These calculated values have been blurred a little, so none is exact

diamond-cubic Ge (Fd-3m), Bi in place of one Ge atom paired with a Ga_Ge substitution by approximate HSE06 -> binding energy of the pair in charge state 0 0.06 eV
zinc-blende GaAs, Be on Ga's site next to Cu on Ga's site by approximate HSE06 -> fixed-charge binding energy for Be_Ga(-1) + Cu_Ga(0) → Be_Ga–Cu_Ga(-1) 0.09 eV
monoclinic HfO2, F on the O site next to Lu in place of one Hf atom by approximate HSE06 -> binding energy associated with F_O(+1) + Lu_Hf(0) → F_O–Lu_Hf(+1) 0.09 eV
4H-SiC, Si at a site normally held by C immediately neighbouring an empty C lattice site by approximate HSE06 (remark: Si_C–v_C can rearrange into a lower defect) -> binding energy in the neutral charge state 1.81 eV
HfSiO4 (I41/amd), Ti on Hf's site next to interstitial H by approximate HSE06 -> binding energy (positive if they attract) (between neutral defects) 2.36 eV
monoclinic ZrO2, Y on Zr's site next to Y on Zr's site by approximate HSE06 -> energy lowering upon pairing, Y_Zr(0) + Y_Zr(0) → Y_Zr–Y_Zr(0) 1.21 eV
HfZrO4 (Pc), C atom occupying an O site next to a vacant O site, an ordered alloy by approximate HSE06 -> binding energy (positive if they attract) (C_O(-2) + v_O(+2) → C_O–v_O(0)) 1.33 eV
molybdenite (MoS2) (P63/mmc), first-neighbour pair formed by W on the Mo sublattice and one C atom in place of a host S atom by approximate HSE06 -> E_B (neutral) 0.28 eV